Estimates, from a fitted model

# ML-estimated band-gap energy [electronvolts]; ML-estimated formation enthalpy [eV/atom]; ML-estimated atomic volume [Å³]
Dy3InSe6, 1.68 -1.72 25.7
ZrMnCS2N2, 2.71 -0.86 17.61
Mn0.08OZn0.92 (F-43m), 3.32 -1.80 12.14
RbSrHgCl4, 4.08 -2.01 30.6
Cd4TeBr6 (Imm2), 3.00 -0.93 30.6
In0.8Al0.2As, 0.84 -0.36 26.6
NaBa4B3O9, 5.07 -2.99 14.75
Ir0.94Ni0.06Sb2, 0.59 -0.38 21.7